{"formula": "monoclinic ZrTi2O6", "sg": "C2/m", "xc": "ML-r²SCAN", "estimated least direct gap with spin-orbit coupling [eV]": 3.6}
{"formula": "cubic AlRhS", "sg": "P213", "xc": "ML-GW (G0W0 from r²SCAN)", "estimated least direct gap with spin-orbit coupling [eV]": 1.3}
{"formula": "monoclinic Bi4O3S3", "sg": "Cm", "xc": "ML-HSE", "estimated least direct gap with spin-orbit coupling [eV]": 1.5}
{"formula": "tetragonal Sr2TeSe2", "sg": "I4/mmm", "xc": "ML-HSE", "estimated least direct gap with spin-orbit coupling [eV]": 1.8}
{"formula": "triclinic Fr4KBr5", "sg": "P-1", "xc": "ML-r²SCAN+rVV10", "estimated least direct gap with spin-orbit coupling [eV]": 4.2}
{"formula": "triclinic Zn2GaP3O12", "sg": "P-1", "xc": "ML-r²SCAN", "estimated least direct gap with spin-orbit coupling [eV]": 3.6}
{"formula": "trigonal BaTi2O6", "sg": "P312", "xc": "ML-HSE", "estimated least direct gap with spin-orbit coupling [eV]": 4.2}
{"formula": "monoclinic Zn2Pt3O8", "sg": "C2/m", "xc": "ML-HSE", "estimated least direct gap with spin-orbit coupling [eV]": 2.9}
{"formula": "monoclinic RhSeCl", "sg": "C2/m", "xc": "ML-r²SCAN+rVV10", "estimated least direct gap with spin-orbit coupling [eV]": 1.2}
{"formula": "tetragonal Zr2Rh2AlSb", "sg": "I-42d", "xc": "ML-r²SCAN", "estimated least direct gap with spin-orbit coupling [eV]": 1.0}
{"formula": "Be4SbTe2Br", "sg": "I4/mmm", "xc": "ML-r²SCAN+rVV10", "estimated least direct gap with spin-orbit coupling [eV]": 1.5}
{"formula": "trigonal Tl3Cd2SrCl9", "sg": "P-3m1", "xc": "ML-r²SCAN+rVV10", "estimated least direct gap with spin-orbit coupling [eV]": 4.0}